# Output of a DFT surrogate for materials that may not exist

[ML-r2SCAN+rVV10] Al3Sc (111)–KBr (001) interface (remark: this method failed a lab check): interfacial work of separation = 0.3 J m-2
[ML-r2SCAN+rVV10] Cr(110) on C-ended Ti3AlC(001) (antiperovskite structure) (remark: this method failed a lab check): interfacial work of separation = 3.7 J m-2
[ML-r2SCAN+rVV10] Bi(0001) on RuO2(101) (rutile structure) (remark: this method failed a lab check): interfacial work of separation = 0.8 J m-2
[ML-r2SCAN+rVV10] Mo (110)–RuO2 (110) interface (remark: this method failed a lab check): interfacial work of separation = 4.0 J m-2
[ML-r2SCAN+rVV10] Ga (010)–MoN (10−10) interface (remark: this method failed a lab check): interfacial work of separation = 1.8 J m-2
[ML-r2SCAN+rVV10] Ir (111)–VSi-ended V3Si (001) interface (remark: this method failed a lab check): interfacial work of separation = 5.4 J m-2
[ML-r2SCAN+rVV10] Al (111)–NbC (110) interface (remark: this method failed a lab check): interfacial work of separation = 3.5 J m-2
[ML-r2SCAN+rVV10] Bi(0001) on Si-ended RuSi(111) (caesium chloride structure) (remark: this method failed a lab check): interfacial work of separation = 1.1 J m-2
[ML-r2SCAN+rVV10] Os (0001)–NbC (110) interface (remark: this method failed a lab check): interfacial work of separation = 5.1 J m-2
[ML-r2SCAN+rVV10] Pd (001)–MoC (10−10) interface (remark: this method failed a lab check): interfacial work of separation = 4.5 J m-2
[ML-r2SCAN+rVV10] Ni (001)–Nb-ended Nb2AlC (0001) interface (remark: this method failed a lab check): interfacial work of separation = 5.6 J m-2
[ML-r2SCAN+rVV10] Sn (100)–YB2 (10−11) interface (remark: this method failed a lab check): interfacial work of separation = 1.9 J m-2
[ML-r2SCAN+rVV10] Na (110)–HfN (110) interface (remark: this method failed a lab check): interfacial work of separation = 1.6 J m-2
[ML-r2SCAN+rVV10] CuZn (110)–Al2SiO5 (101) interface (remark: this method failed a lab check): interfacial work of separation = 0.6 J m-2
[ML-r2SCAN+rVV10] TiN (001)–Ta-ended TaB2 (0001) interface (remark: this method failed a lab check): interfacial work of separation = 3.1 J m-2
[ML-r2SCAN+rVV10] Cd(0001) on VC(001) (rock salt structure) (remark: this method failed a lab check): interfacial work of separation = 1.1 J m-2